Estimated by a model fitted to DFT

film of cubic ZnFe2O4(100) on P-AuBr(001) by ML-estimated r2SCAN+rVV10 → work of separation 0.35 J/m²
film of hexagonal YGa2(0001) on cubic LaPb3(100) by ML-estimated r2SCAN+rVV10 → work of separation 2.18 J/m²
Ir(001) coating on Sr-terminated SrHfO3(010) by ML-estimated r2SCAN+rVV10 (remark: this method failed a lab check: a work of adhesion's change between two substrates) → work of separation 1.32 J/m²
film of monoclinic NbTe2(20-1) on trigonal BaMg2P2(0001) by ML-estimated r2SCAN+rVV10 (remark: this method failed a lab check: work of separation) → work of separation 0.56 J/m²
film of orthorhombic NiSi(001) on hexagonal Sr(10-11) by ML-estimated r2SCAN+rVV10 → work of separation 2.11 J/m²
film of cubic CaSe(100) on orthorhombic Sc2Te3(001) by ML-estimated r2SCAN+rVV10 → work of separation 0.38 J/m²
Fm-3m Pt(111) on P4mm BaTiO3(100) by ML-estimated r2SCAN+rVV10 (remark: this method failed a lab check: work of separation) → work of separation 1.5 J/m²
CoAl(110) coating on Ti-terminated Ti5Si3(0001) by ML-estimated r2SCAN+rVV10 (remark: this method has passed no lab check, and failed one on pairs that react) → work of separation 3.12 J/m²
film of hexagonal ScB2(0001) on bcc Nb(110) by ML-estimated r2SCAN+rVV10 → work of separation 7.36 J/m²
film of fcc Pt(110) on cubic TbNiSb(110) by ML-estimated r2SCAN+rVV10 (remark: this method failed a lab check: work of separation) → work of separation 3.74 J/m²
P63/mmc Cr2AlC(0001) on P4/nmm AgLaOS(102) by ML-estimated r2SCAN+rVV10 (remark: this method failed a lab check: work of separation) → work of separation 2.02 J/m²
film of AlB2-type YSi2(11-20) on InSe(0001) [P63/mmc] by ML-estimated r2SCAN+rVV10 (remark: this method failed a lab check: work of separation) → work of separation 0.55 J/m²